These calculated values have been blurred a little, so none is exact

zinc(II) oxide (ZnO), complex formed by a tin substitutional on zinc and a tin substitutional on zinc by approximate HSE06 (remark: Sn_Zn–Sn_Zn(+4) may not be converged) -> binding energy (positive if they attract) (Fermi level at the valence band's top) -1.5 eV
silicon (Si), complex formed by aluminum at a substitutional site and an interstitial iron atom by approximate HSE06 (remark: at or just beyond a band edge in HSE06) -> transition level below conduction band (0/-1) 0.02 eV
monoclinic hafnia, complex formed by a nitrogen substitutional on oxygen and a titanium substitutional on hafnium by approximate HSE06 -> transition level below conduction band (+3/+2) 3.98 eV
zinc(II) selenide (ZnSe), H_{i} migration, -1 charge state by approximate r2SCAN -> migration barrier (in all three dimensions) 1.06 eV